Neural-network predictions for real and hypothetical materials (not calculations).

When orthorhombic Mn2BeV10Si2Ni (space group Pmm2) is calculated with ML-r2SCAN meta-GGA, the elastic stiffness constant C66 is 102.0 GPa.
When orthorhombic CaLaZnCu (space group Amm2) is calculated with ML-r2SCAN meta-GGA, the elastic stiffness constant C66 is 19.7 GPa.
We ran ML-r2SCAN meta-GGA on tetragonal CaLa4Mg6Al9 (space group P4/mmm) and found that its elastic stiffness constant C66 is 49.3 GPa.
We ran ML-r2SCAN meta-GGA on orthorhombic PrReSi12PdW4 (space group Cmcm) and found that its elastic stiffness constant C66 is 150.0 GPa.
When monoclinic ordered RuSb1.5As0.5 (space group Pm) is calculated with ML-r2SCAN meta-GGA, the elastic stiffness constant C66 is 120.0 GPa.
We ran ML-r2SCAN+rVV10 on Tm(OH)2Cl (space group P21/m) and found that its elastic stiffness constant C66 is 50.8 GPa.
We ran ML-r2SCAN+U on Cu2FeV3O11 (space group P-1) and found that its elastic stiffness constant C66 is 41.9 GPa.
When Zr2TiN2 (space group C2/m) is calculated with ML-r2SCAN meta-GGA, the elastic stiffness constant C66 is 117.8 GPa.